This document contains no calculations or measurements, only machine-learned estimates of what each named method would give. Some random noise has been added.

Going by surrogate HSE, the trapping energy (energy released when the neutral cluster binds one more neutral interstitial) for a cluster of two N substituted next to a vacancy in diamond cubic Si (Fd-3m) after capturing one Mo atom in an interstitial position should be 1.85 eV.
This section concerns a defect pair of the Pt interstitial and a Sb-for-N substitution in c-boron nitride, whose complex binding energy (neutral pair from neutral constituents, isolated defects minus complex) in surrogate HSE is 2.1 eV.
We consider a substitutional In atom placed at the Pt (fcc)-on-Ge(111) interface (remark: an idealized interface), for which the surrogate r²SCAN energy of segregation (dopant at the optimal interface site minus dopant in the semiconductor) is about -0.7 eV.
The table lists the surrogate HSE pairing energy (neutral defects, > 0 is attractive) for the Vac_O–Re_Al pair in alpha-alumina as 1.6 eV.
As for the Ag(001)/Nb2O5(111) interface after the addition of 6.0e14 atoms/cm² of Cl (remark: not checked against measurements), the relaxed separation work (lower of the values for leaving the impurity on the film or on the substrate) with surrogate r²SCAN comes out at about 0.1 J/m^2.
With exchange and correlation described by surrogate r²SCAN, the work of separation after relaxation for W(110) on TiC(001) with 8.3 atoms/nm² of S where the two meet (remark: not checked against measurements) is 0.40 J/m^2.
Surrogate HSE puts the pair binding energy (energy released on pairing) for neutral pair from neutral constituents for Cl on O's site next to Li on Al's site in α-Al2O3 (R-3c) at about 7.45 eV.
Estimated segregation energy (dopant energy at the best interface site minus that inside the semiconductor) for Ni3Ge (Cu3Au type) on SiGe(100) with a single Zn interstitial at the interface (remark: an idealized interface) (surrogate r²SCAN): about -2.5 eV.
Surrogate HSE | C at the O position next to Hf at an interstitial site in wurtzite BeO | pairing energy (positive means attraction) for neutral pair from neutral constituents | 8.7 eV
The surrogate r²SCAN value of the relaxed work of adhesion for the Os(0001)-on-B-terminated NbB2(0001) interface carrying Al at 3.4 atoms per nm² (remark: not checked against measurements) is about 1.53 J/m^2.
For the interfacial segregation energy of an interstitial Sc atom at the Si(100) face beneath a layer of VGe2 (CrSi2 type) (remark: an idealized interface), surrogate r²SCAN yields -3.0 eV.
Based on surrogate HSE, the binding energy (positive if they attract) (between neutral defects) for an O substitutional on Sb next to the Zn interstitial in zinc-blende GaSb is estimated at about 2.25 eV.
